Rough figures, taken from calculations and perturbed at random

When In in place of one Hf atom next to Ta at a Hf site in monoclinic HfO2 (P21/c) is calculated with approximate HSE06, the binding energy (positive if they attract) (In_Hf(-1) + Ta_Hf(+1) → In_Hf–Ta_Hf(0)) is 0.23 eV.

When a nearest-neighbor pair of substitutional Ge on the Al sublattice and C in place of one O atom in alpha-Al2O3 (R-3c) is calculated with approximate HSE06 (remark: C_O–Ge_Al(+4) may not be converged; the host may rearrange around C_O–Ge_Al(+4)), the charge-conserving binding energy for C_O(+3) + Ge_Al(+1) → C_O–Ge_Al(+4) is -1.02 eV.

When Bi occupying one Ge site next to the Si_Ge substitutional defect in germanium is calculated with approximate HSE06, the pair binding energy (Bi_Ge(+1) + Si_Ge(0) → Bi_Ge–Si_Ge(+1)) is -0.12 eV.

We ran approximate HSE06 on the Sn-on-Ga substitution adjacent to Be at a site normally held by Ga in beta-Ga2O3 (C2/m) and found that its complex binding energy with E_F at the conduction band's bottom is 0.17 eV.

When a Zr atom occupying an In site paired with an extra, interstitial O atom in bixbyite In2O3 is calculated with approximate HSE06, the binding energy with pair and constituents neutral is 0.98 eV.

We ran approximate HSE06 on B occupying one Al site adjacent to an extra N atom between lattice sites in wurtzite AlN (P63mc) and found that its fixed-charge binding energy (q = +3) is 2.36 eV.

When the B_Si-Li_i pair in α-quartz SiO2 (P3221) is calculated with approximate HSE06, the reaction energy gain for B_Si(-1) + Li_i(+1) → B_Si–Li_i(0) is 1.46 eV.

When the Y_Zr substitutional defect immediately neighbouring a single Y atom replacing Hf in HfZrO4 (Pc) (an ordered alloy) is calculated with approximate HSE06 (remark: the host may rearrange around Y_Hf–Y_Zr(+1); the host may rearrange around Y_Hf(+1)), the binding energy of the complex formed via Y_Hf(+1) + Y_Zr(0) → Y_Hf–Y_Zr(+1) is 0.7 eV.

When C on Ga's site next to Mn on Ga's site in wurtzite GaN is calculated with approximate HSE06, the fixed-charge binding energy for C_Ga(+1) + Mn_Ga(-1) → C_Ga–Mn_Ga(0) is 1.06 eV.

We ran approximate HSE06 on an O_As substitution beside boron replacing a gallium atom in zinc-blende GaAs (F-43m) and found that its binding energy in the neutral charge state is 0.12 eV.

We ran approximate HSE06 on La replacing a Sr atom paired with an extra, interstitial H atom in tetragonal SrTiO3 (I4/mcm) (remark: sensitive to the host's soft mode; the perfect host can distort, which the reference lacks) and found that its binding energy for La_Sr(+1) + H_i(+1) → La_Sr–H_i(+2) is -0.53 eV.

We ran approximate HSE06 on N at a site normally held by O immediately neighbouring a single Si atom replacing Zr in monoclinic ZrO2 (P21/c) and found that its binding energy of the pair in charge state -1 is 0.61 eV.

When N at an interstitial site with one S atom in place of a host Si atom as its nearest neighbour in diamond cubic Si (Fd-3m) is calculated with approximate HSE06, the binding energy for E_F pinned at the conduction band's bottom is 1.54 eV.